## amorphous Ti58Si34Ta8 oxide
ML-DFT-r2SCAN results
remark: a learned potential made the glass
ΔE_f: -2.92 eV per atom

## a-Ga–Ge–Se (12 at.% Ga, 44 at.% Ge and 44 at.% Se)
ML-r²SCAN+D3 results
remark: a learned potential made the glass
ΔE_f: -0.18 eV per atom

## a-Ge–As–Te (6 at.% Ge, 10 at.% As and 84 at.% Te)
ML-r²SCAN+D3 results
remark: a learned potential made the glass
ΔE_f: 0.11 eV per atom

## a-Si–As–Te (25 at.% Si, 9 at.% As and 66 at.% Te)
ML-r²SCAN+D3 results
remark: a learned potential made the glass
ΔE_f: 0.04 eV per atom

## a-Si-Ta-Sc-O-N (cation ratio Si:Ta:Sc = 57:27:16, N/(N+O) = 0.25)
ML-DFT-r2SCAN results
remark: a learned potential made the glass
ΔE_f: -2.49 eV per atom

## a-Ge–Se–S (23 at.% Ge, 53 at.% Se and 24 at.% S)
ML-r²SCAN+D3 results
remark: a learned potential made the glass
ΔE_f: -0.13 eV per atom

## amorphous As33Se47S20
ML-r²SCAN+D3 results
remark: a learned potential made the glass
ΔE_f: -0.01 eV per atom

## a-AlSiTaOx (Al:Si:Ta = 82:14:4)
ML-DFT-r2SCAN results
remark: a learned potential made the glass
ΔE_f: -3.08 eV per atom

## amorphous Si78S22 oxynitride with 32% N
ML-DFT-r2SCAN results
remark: a learned potential made the glass
ΔE_f: -2.12 eV per atom

## a-Ge–Sb–Se–S (8 at.% Ge, 9 at.% Sb, 65 at.% Se and 18 at.% S)
ML-r²SCAN+D3 results
remark: a learned potential made the glass
ΔE_f: -0.03 eV per atom

## a-SiYLaOx (Si:Y:La = 86:8:6)
ML-DFT-r2SCAN results
remark: a learned potential made the glass
ΔE_f: -3.03 eV per atom

## a-As–Te–Se (35 at.% As, 52 at.% Te and 13 at.% Se)
ML-r²SCAN+D3 results
remark: a learned potential made the glass
ΔE_f: 0.09 eV per atom

## a-Si-Zr-Al-O-N (cation ratio Si:Zr:Al = 41:35:24, N/(N+O) = 0.1)
ML-DFT-r2SCAN results
remark: a learned potential made the glass
ΔE_f: -2.93 eV per atom

## a-Ga–As–S (22 at.% Ga, 37 at.% As and 41 at.% S)
ML-r²SCAN+D3 results
remark: a learned potential made the glass
ΔE_f: -0.30 eV per atom

## amorphous Y71As29 oxide
ML-DFT-r2SCAN results
remark: a learned potential made the glass
ΔE_f: -3.19 eV per atom

## amorphous Sb93Al7 oxynitride with 26% N
ML-DFT-r2SCAN results
remark: a learned potential made the glass
ΔE_f: -1.36 eV per atom

## amorphous Si51Al41Ta8 oxide
ML-DFT-r2SCAN results
remark: a learned potential made the glass
ΔE_f: -2.98 eV per atom

## a-Sb–Te–Se–S (30 at.% Sb, 14 at.% Te, 50 at.% Se and 6 at.% S)
ML-r²SCAN+D3 results
remark: a learned potential made the glass
ΔE_f: -0.09 eV per atom

## a-Ga–Ge–S (16 at.% Ga, 43 at.% Ge and 41 at.% S)
ML-r²SCAN+D3 results
remark: a learned potential made the glass
ΔE_f: -0.25 eV per atom

## a-Si–As–Se–S (5 at.% Si, 18 at.% As, 15 at.% Se and 62 at.% S)
ML-r²SCAN+D3 results
remark: a learned potential made the glass
ΔE_f: -0.08 eV per atom

## a-Ge–Si–Sb–Te–Se (28 at.% Ge, 14 at.% Si, 11 at.% Sb, 28 at.% Te and 19 at.% Se)
ML-r²SCAN+D3 results
remark: a learned potential made the glass
ΔE_f: -0.01 eV per atom

## amorphous Si24Ga5Se54S17
ML-r²SCAN+D3 results
remark: a learned potential made the glass
ΔE_f: -0.40 eV per atom

## a-Ga–Ge (58 at.% Ga and 42 at.% Ge)
ML-r²SCAN+D3 results
remark: a learned potential made the glass
ΔE_f: -0.35 eV per atom

## amorphous Ga15S49Se36
ML-r²SCAN+D3 results
remark: a learned potential made the glass
ΔE_f: -0.14 eV per atom

## amorphous Ga67Sr33 oxynitride with 40% N
ML-DFT-r2SCAN results
remark: a learned potential made the glass
ΔE_f: -1.82 eV per atom

## a-Ta-Si-O-N (cation ratio Ta:Si = 57:43, N/(N+O) = 0.28)
ML-DFT-r2SCAN results
remark: a learned potential made the glass
ΔE_f: -2.30 eV per atom

## a-Ge–Si–S (13 at.% Ge, 24 at.% Si and 63 at.% S)
ML-r²SCAN+D3 results
remark: a learned potential made the glass
ΔE_f: -0.50 eV per atom

## amorphous Ge32Sb17Te51
ML-r²SCAN+D3 results
remark: a learned potential made the glass
ΔE_f: 0.04 eV per atom

## a-Ge–Sb–Te–Se (9 at.% Ge, 12 at.% Sb, 55 at.% Te and 24 at.% Se)
ML-r²SCAN+D3 results
remark: a learned potential made the glass
ΔE_f: 0.00 eV per atom

## a-Si0.33Al0.3Ta0.24Ti0.13Ox
ML-DFT-r2SCAN results
remark: a learned potential made the glass
ΔE_f: -2.99 eV per atom

## amorphous Si48Mg44Ti8 oxide
ML-DFT-r2SCAN results
remark: a learned potential made the glass
ΔE_f: -2.95 eV per atom

## a-Ga–Ge–Te–Se (7 at.% Ga, 6 at.% Ge, 67 at.% Te and 20 at.% Se)
ML-r²SCAN+D3 results
remark: a learned potential made the glass
ΔE_f: -0.02 eV per atom